Within ML-HSE06 with spin–orbit coupling, In0.25Al0.25Ga0.5Sb/In0.5Al0.5Sb on In0.5Ga0.5Sb(001) (remark: this method failed a lab check) is found to have an electron barrier from the first layer into the second of 0.3 eV.

Within ML-HSE06 with spin–orbit coupling, In0.25Ga0.75N/ZnO on ZnO(0001) (remark: this method failed a lab check) is found to have an electron barrier from the first layer into the second of 0.3 eV.

the interface of Zn0.75Mg0.25S0.4375Te0.5625 with AlAsSb (Sb fraction 0.875) grown on InP(110) was studied in ML-HSE06 with spin–orbit coupling (remark: this method failed a lab check), where its electron barrier from the first layer into the second equals 0.0 eV.

the interface of AlGaAs (Al fraction 0.5) with germanium grown on GaAs(001) was studied in ML-HSE06 with spin–orbit coupling (remark: this method failed a lab check), where its electron barrier from the first layer into the second equals -0.3 eV.

the interface of MgSeTe (Te fraction 0.8125) with gallium antimonide grown on InP(001) was studied in ML-HSE06 with spin–orbit coupling (remark: this method failed a lab check), where its electron barrier from the first layer into the second equals -0.3 eV.

Within ML-HSE06 with spin–orbit coupling, the interface of HgCdTe (Hg fraction 0.6875) with CdMgTe (Cd fraction 0.4375) grown on CdTe(001) (remark: this method failed a lab check) is found to have an electron barrier from the first layer into the second of 1.3 eV.

Within ML-HSE06 with spin–orbit coupling, the interface of AlGaAs (Al fraction 0.9375) with GaAsSb (Sb fraction 0.8125) grown on InP(001) (remark: this method failed a lab check) is found to have an electron barrier from the first layer into the second of 0.1 eV.

the interface of Al0.5625Ga0.4375As0.4375Sb0.5625 with HgCdS (Hg fraction 0.5) grown on InP(001) was studied in ML-HSE06 with spin–orbit coupling (remark: this method failed a lab check), where its electron barrier from the first layer into the second equals -1.4 eV.